| formula | symmetry | functional | refractive index |
|---|---|---|---|
| Mg2Ti2BeAg2S9O5 | Cc | ML-r2SCAN, of the electrons alone, at long wavelengths | 2.47 |
| Mg3SiPN5 | Pna21 | ML-HSE06 | 2.00 |
| NaCu2TaS4 | Ama2 | ML-r²SCAN | 2.17 |
| Cr2VO5 | Cmcm | ML-HSE06 | 2.25 |
| Mg3Fe2O6 | I4/mmm | ML-r2SCAN+U and HSE06 | 2.00 |
| Ba2Sr4CaAu2Se8 | P-1 | ML-r2SCAN and r2SCAN+rVV10 | 2.42 |
| Gd2Cu2O2TeS | P1 | ML-HSE06 | 2.63 |
| LaMg2O2(PO4) | Pnma | ML-r2SCAN, of the electrons alone, at long wavelengths | 1.76 |
| TiS2H2 | P-1 | ML-HSE06 | 2.38 |
| Cs2MgS2 | Ibam | ML-r2SCAN+rVV10 and HSE06 | 1.86 |
| Li2TiS3 | C2/m | ML-r2SCAN, of the electrons alone, at long wavelengths | 3.02 |
| La2Co2O5 | P42/m | ML-HSE06 | 2.13 |
| DyLuO3 | C2/c | ML-HSE06 | 1.90 |
| RbCuUS3 | Cmcm | ML-r2SCAN+rVV10 and HSE06 | 2.29 |
| BaSrSnZrO6 | F-43m | ML-PBE0, of the electrons alone, at long wavelengths | 1.97 |
| Ba2BeTe3 | Pnma | ML-r2SCANh, of the electrons alone, at long wavelengths | 2.46 |
| Lu8C5O22 | Amm2 | ML-r2SCAN0, of the electrons alone, at long wavelengths | 1.75 |
| Cd2NdBiO6 | P21/c | ML-r²SCAN | 2.26 |
| GeCrF4 | C2/c | ML-HSE06 | 1.653 |
| Ca2MnSi2O7 | P-421m | ML-HSE06 | 1.668 |
| K4Dy3BiS8 | R-3m | ML-r²SCAN | 2.25 |
| BaBi2Se4 | Pnma | ML-r2SCAN and r2SCAN+rVV10 | 3.35 |
| VOF3 | P212121 | ML-HSE06 | 1.663 |
| Ca3V4Fe3Os6W2O30 | P1 | ML-r2SCAN+U and HSE06 | 2.60 |